Surrogate-model predictions

Compound & Symmetry & Case & Theory & Remark & Result \\
\hline
4H-SiC & - & S on Si's site next to interstitial Cl & estimated HSE06 & shallow levels aren't counted & E(+3/+1) − E_VBM 0.84 eV \\
quartz-type GeO2 & - & Ge monovacancy as a nearest neighbour of Cl at an interstitial site & surrogate HSE06 & shallow levels aren't counted & ε(0/-1) referenced to the valence band edge 3.29 eV \\
sapphire (Al2O3) & - & single Ni interstitial as a nearest neighbour of one As atom in place of a host O atom & ML-estimated HSE06 & shallow levels aren't counted & +4/+3 level relative to the VBM 0.9 eV \\
wurtzite GaN & - & interstitial N adjacent to K at an interstitial site & surrogate HSE06 & shallow levels aren't counted & transition level above valence band (+1/0) 1.85 eV \\
bixbyite In2O3 & Ia-3 & substitutional As on the O site directly beside Mg occupying one In site & ML-estimated HSE06 & shallow levels aren't counted & position of the +4/+2 level above the VBM 1.58 eV \\
Hf0.5Zr0.5O2 in hafnia's polar orthorhombic form, with Hf and Zr in alternate (001) planes & - & O_Hf substitutional defect and the Sc_Hf substitutional defect on neighbouring sites & ML-HSE06 & shallow levels aren't counted & -1/-2 level relative to the VBM 3.24 eV \\
monoclinic HfO2 & - & P-on-O substitution as a nearest neighbour of one W atom in place of a host Hf atom & estimated HSE06 & shallow levels aren't counted & transition level above valence band (-1/-2) 5.03 eV \\
silicon & - & nearest-neighbor pair of a F interstitial and a Ta_Si substitution & estimated HSE06 & shallow levels aren't counted & ε(+2/0) − E_V 0.28 eV \\
monoclinic ZrO2 & P21/c & Si-on-O substitution paired with Ti on the Zr sublattice at nearest-neighbour distance & ML-predicted HSE06 & shallow levels aren't counted & transition level above valence band (+6/+4) 2.21 eV \\
cubic diamond (C) & - & Co_i-Cu_i pair & surrogate HSE06 & shallow levels aren't counted & transition level above valence band (+1/0) 2.78 eV \\
hafnon, HfSiO4 & - & C at an O site next to Y on the Hf site & ML-estimated HSE06 & shallow levels aren't counted & energy of the +1/0 transition above the valence band top 3.16 eV \\
zinc-blende InP & - & nearest-neighbor pair of a vacancy on the indium site and oxygen at a phosphorus site & ML-estimated HSE06 & shallow levels aren't counted & transition level above valence band (0/-1) 0.43 eV \\
tetragonal SrTiO3 & - & single Ag atom replacing Sr and one Si atom in place of a host Sr atom side by side & estimated HSE06 & shallow levels aren't counted & transition level above valence band (+2/+1) 0.61 eV \\
MgO & Fm-3m & complex of C substituting for O and a Ga atom occupying a Mg site & ML-estimated HSE06 & shallow levels aren't counted & ε(0/-1) above the valence band maximum 3.73 eV \\
beta-Ga2O3 & C2/m & nearest-neighbour pair of the Ba-on-Ga substitution and substitutional W on the Ga site & ML-estimated HSE06 & shallow levels aren't counted & 0/-1 charge-state transition energy above the VBM 3.95 eV \\
zinc-blende CdTe & - & Ni_i defect directly beside one P atom in place of a host Te atom & surrogate HSE06 & shallow levels aren't counted & transition level for +1/0 relative to the VBM 0.67 eV \\
quartz (SiO2) & P3221 & complex of carbon at a silicon site and phosphorus in place of one oxygen atom & ML-predicted HSE06 & shallow levels aren't counted & 0/-1 ionization level above the VBM 4.75 eV \\
β-Si3N4 & - & complex of Mg in place of one Si atom and S in place of one N atom & ML-estimated HSE06 & shallow levels aren't counted & transition level above valence band (+2/+1) 0.05 eV \\
zinc-blende AlAs & F-43m & nearest-neighbor pair of niobium on the aluminum site and carbon substituting for arsenic & ML-predicted HSE06 & shallow levels aren't counted & transition level for 0/-1 relative to the VBM 1.52 eV \\
rhombohedral LaAlO3 & - & single Cu interstitial and F at a site normally held by O side by side & ML-estimated HSE06 & shallow levels aren't counted & (+3/+2) level measured from the valence band maximum 2.01 eV \\
zinc-blende ZnS & F-43m & Sr_Zn-Zr_Zn complex & ML-predicted HSE06 & shallow levels aren't counted & transition level above valence band (+2/0) 2.31 eV \\
wurtzite BeO & - & nearest-neighbour pair of the H_i defect and interstitial Fe & ML-HSE06 & shallow levels aren't counted & location of ε(0/-1) above the valence band edge 6.95 eV \\
bulk hexagonal BN & - & Fe on B's site next to interstitial Mn & surrogate HSE06 & shallow levels aren't counted & transition level for +2/+1 relative to the VBM 0.65 eV \\
hexagonal La2O3 & - & N on O's site next to N on O's site & surrogate HSE06 & shallow levels aren't counted & transition level for +6/+4 relative to the VBM 1.12 eV \\
fluorite CeO2 & - & Hf_Ce-O_Ce pair & ML-HSE06 & shallow levels aren't counted & transition level above valence band (-2/-4) 3.13 eV \\
wurtzite AlN & - & Ga_Al-Si_N complex & ML-estimated HSE06 & shallow levels aren't counted & +1/0 level relative to the VBM 2.17 eV \\
cubic CaF2 & - & Y-on-Ca substitution and interstitial H side by side & estimated HSE06 & shallow levels aren't counted & transition level above valence band (+2/0) 5.33 eV \\
cubic Y2O3 & - & Si_Y substitutional defect and a single Sr atom replacing Y side by side & ML-HSE06 & shallow levels aren't counted & thermodynamic charge transition level (0/-2) from the valence band 4.94 eV \\